Estimated by a model fitted to DFT

A S substitutional on O next to N at an interstitial site in ordered Hf0.5Zr0.5O2 in Pc (an ordered alloy) was studied in estimated HSE (remark: shallow levels aren't counted), where its E(-/+) - E_VBM equals 2.86 eV. Within estimated HSE, an I substitutional on O next to a Ni substitutional on Hf in monoclinic HfO2 (remark: shallow levels aren't counted) is found to have an E(+/3+) - E_VBM of 1.21 eV. Within ML-HSE, Co at an interstitial site next to Co at an interstitial site in diamond cubic Si is found to have a pairing energy (EF at the VBM, positive if bound) of -0.26 eV. A Si substitutional on Al next to Ni at an interstitial site in corundum (Al2O3) was studied in ML-estimated HSE, where its pairing energy ((Si_Al–Ni_i)⁺ from Si_Al⁺ + Ni_i⁰, positive if bound) equals 0.4 eV.